Surrogate-model predictions for possibly hypothetical materials

When amorphous Sn51Al17Ga17Si15 oxide is calculated with ML-r²SCAN (remark: a learned potential made the glass), the static relative permittivity is 11.
We ran ML-r2SCAN with HSE06 band edges on the NbAl₃/H-terminated diamond(110) contact (remark: this method failed a lab check) and found that its n-type SBH is 4.9 eV.
When NaMg₄PdTi₁₈N₂₄ [Immm, no. 71] is calculated with ML-r²SCAN, the formation energy per atom is -1.7 eV/atom.
We ran ML-r2SCAN+rVV10 on the AuAl₂(111)–1L MoSi₂N₄ interface and found that its Wad (unrelaxed) is 0.3 J/m2.
When the (010) facet of RbAg₃Se₂ [C2/m, no. 12] (from the bulk band edges) is calculated with ML-HSE, the IP is 4.9 eV.
We ran ML-r2SCAN+U on Ba₃SrW₄O₁₆ [P4̄, no. 81] and found that its formation energy per atom is -2.8 eV/atom.
We ran ML-r2SCAN+rVV10 on Tl(0001)/YOF(0001) (remark: this method failed a lab check) and found that its interface separation energy is 0.3 J/m2.
We ran ML-r²SCAN on the (100) surface of ZnHf6N3 [P21/m] and found that its surface energy γ is 1.8 J/m2.